These calculated values have been blurred a little, so none is exact

## alpha-Al2O3 in R-3c, nearest-neighbour pair of the O_i defect and the Y-on-Al substitution
approximate HSE06 results
equilibrium binding energy at mid-gap: 0.55 eV

## Hf0.5Zr0.5O2 in hafnia's polar orthorhombic form, with Hf and Zr in alternate (001) planes, W-on-Hf substitution next to the Y_Hf substitutional defect
approximate HSE06 results
binding energy (positive if they attract) (W_Hf(0) + Y_Hf(-1) → W_Hf–Y_Hf(-1)): 0.07 eV

## monoclinic HfO2, one Sn atom in place of a host Hf atom and the Cu_i defect on neighbouring sites
approximate HSE06 results
binding energy of the complex formed via Sn_Hf(0) + Cu_i(+3) → Sn_Hf–Cu_i(+3): -0.32 eV

## wurtzite GaN, substitutional As on the N sublattice next to Sn substituting for Ga
approximate HSE06 results
complex binding energy, As_N(0) + Sn_Ga(+1) → As_N–Sn_Ga(+1): -0.22 eV